Surrogate-model predictions

{"formula": "Na(110) deposited on β-YF3-structured YF3(010)", "xc": "estimated r2SCAN+rVV10", "remark": "this method failed a lab check: a work of adhesion's change between two substrates", "reversible work per unit area to separate the interface into two free surfaces [J/m²]": 0.42}
{"formula": "Pt(001) deposited on zircon-structured ScPO4(100)", "xc": "estimated r2SCAN+rVV10", "remark": "this method failed a lab check: a work of adhesion's change between two substrates", "reversible work per unit area to separate the interface into two free surfaces [J/m²]": 0.76}
{"formula": "R-3m RbNdO2(0001)/Cmcm KCuO2(110) interface", "xc": "estimated r2SCAN+rVV10", "work per unit area to separate the interface into two free surfaces [J/m²]": 0.73}
{"formula": "P-3m1 PtSe2(0001)/Fm-3m Co2FeSi(110) interface", "xc": "estimated r2SCAN+rVV10", "work per unit area to separate the interface into two free surfaces [J/m²]": 1.44}
{"formula": "I4/mcm Mo5Ge3(101)/I4/mmm TiAl3(101) interface", "xc": "estimated r2SCAN+rVV10", "work per unit area to separate the interface into two free surfaces [J/m²]": 4}
{"formula": "Fm-3m TaN(100) on Fm-3m PtIn2(110)", "xc": "estimated r2SCAN+rVV10", "work per unit area to separate the interface into two free surfaces [J/m²]": 1.68}
{"formula": "Pm-3m RbGeI3(110)/Pnma LaYO3(001) interface", "xc": "estimated r2SCAN+rVV10", "work per unit area to separate the interface into two free surfaces [J/m²]": 0.43}
{"formula": "I41md NbP(001)/I4/mmm Ca4Bi2O(001) interface", "xc": "estimated r2SCAN+rVV10", "remark": "this method failed a lab check: work of separation", "work per unit area to separate the interface into two free surfaces [J/m²]": 1.75}
{"formula": "Cmcm HfGe2(010)/Pnnm RuP2(010) interface", "xc": "estimated r2SCAN+rVV10", "remark": "this method failed a lab check: work of separation", "work per unit area to separate the interface into two free surfaces [J/m²]": 2.53}
{"formula": "P4/mmm Ba2Nb5O9(001)/Fm-3m PaN(111) interface", "xc": "estimated r2SCAN+rVV10", "work per unit area to separate the interface into two free surfaces [J/m²]": 2.83}
{"formula": "Fm-3m NiSi2(111) on F-43m GaN(111)B", "xc": "estimated r2SCAN+rVV10", "remark": "this method failed a lab check: work of separation", "work per unit area to separate the interface into two free surfaces [J/m²]": 2.76}
{"formula": "I4/mcm Ni2B(211) on Pm-3n W(100)", "xc": "estimated r2SCAN+rVV10", "work per unit area to separate the interface into two free surfaces [J/m²]": 5.36}